Q: What does ML-DFT-r2SCAN give for Zr₂RhAl₃ [R3̄m]?
A: The resistivity at 300 K is 32.4 μΩ cm.

Task: estimate the ML-DFT-r2SCAN result for Ba2MgAu7 [P-4m2].
Answer: resistivity at 300 K 31.5 μΩ cm